Rough figures, taken from calculations and perturbed at random.

Checked the approximate r2SCAN+rVV10 with HSE06 band edges valence band offset (RbTbS$_{2}$ relative to AlSb) for cubic AlSb(110) with a rhombohedral RbTbS$_{2}$(10$\bar{1}$4) overlayer (remark: 4f levels left out) and got about -1.9 eV.
Our approximate r2SCAN+rVV10 with HSE06 band edges estimate of the valence band offset (InP relative to CuAlSe$_{2}$) for tetragonal CuAlSe$_{2}$(101) with a cubic InP(110) overlayer is -0.10 eV.
Here the binding energy (energy released on pairing) for neutral pair from neutral constituents for Hf on Si's site next to interstitial Cu in α-quartz SiO2 (P3221) is given by approximate HSE06 as 0.4 eV.
For the metastable (-1/-2) double acceptor level below the conduction band for Sr on Hf's site next to interstitial F in monoclinic HfO2 (P21/c) (remark: Sr_Hf–F_i(-1) can rearrange into a lower defect; the host may rearrange around Sr_Hf–F_i(-1); Sr_Hf–F_i can rearrange into a lower defect), the approximate HSE06 value is 2.7 eV.
Turning to the H$_\text{i}$–V$_\text{Cd}$ center in zincblende CdTe (F$\bar{4}$3m), the approximate HSE06 binding energy (energy released on pairing) for neutral pair from neutral constituents amounts to 1.7 eV.
Applied to the interface of InAlAs (In fraction 0.875) with InAsP (P fraction 0.8125), coherently strained to (001)-oriented InAs$_{0.1875}$P$_{0.8125}$, approximate HSE06 + SOC gives the valence band offset (In$_{0.875}$Al$_{0.125}$As relative to InAs$_{0.1875}$P$_{0.8125}$) as about 0.37 eV.
As for the Al$_{0.25}$Ga$_{0.75}$N/GaN(0001) heterojunction, the valence band offset (Al$_{0.25}$Ga$_{0.75}$N relative to GaN) with approximate r2SCAN comes out at -0.2 eV.
With approximate r2SCAN+rVV10 with HSE06 band edges, the conduction band offset (Bi$_{2}$Se$_{3}$ relative to InSe) for a Bi$_{2}$Se$_{3}$/InSe heterobilayer is about -1.3 eV.
Approximate r2SCAN (VASP, on a learned potential's structure, coarse mesh) | a Σ9(221) copper grain boundary with carbon in interstice 1, oxygen substituted at the spacious site and sulfur substituted at the tight site | E$_{seg}$ per defect | -0.68 eV
